Mg2Co3SiO10 (P1) by ML-r2SCAN -> modulus of rigidity 74 GPa
Sr2ScInSe5 (Cmc2_1, No. 36) by ML-r2SCAN -> static dielectric constant ε0 16.2
MgS (R3m, No. 160), S self-interstitial by ML-r2SCAN with HSE06 band edges (remark: further charges may be stable) -> ε(+1/0) − Ev 0.78 eV
K3LuScRh2 (Fm-3m) by ML-r2SCAN -> bulk modulus B0 19.1 GPa
CaAl2Sn2 (I4/mmm, No. 139) by ML-r2SCAN -> ΔEf -0.19 eV per atom
OsSi2P4 (Cc, No. 9) by ML-r2SCAN -> ΔEf -0.36 eV per atom
Cu2AgF6 (P-1, No. 2) by ML-r2SCAN+rVV10 -> estimated energy gap 0.27 eV
KNiO2 (Pna2_1, No. 33) by ML-HSE06 -> ΔEf -1.21 eV per atom
P63/mmc SrIn2P2(0001) on F-43m TiCoSb(110) by ML-r2SCAN+rVV10 with HSE06 band edges -> VBM of the film relative to the substrate 0.52 eV
TiAl(101)/InAs(110) interface by ML-r2SCAN+rVV10 with HSE06 band edges (remark: this method failed a lab check) -> electron Schottky barrier -0.54 eV
K2CrO2F4 (Cmc2_1, No. 36) by ML-r2SCAN -> hole effective mass 18.1 m_0
K3LuO3 (P-1, No. 2) by ML-r2SCAN -> ΔEf -2.20 eV per atom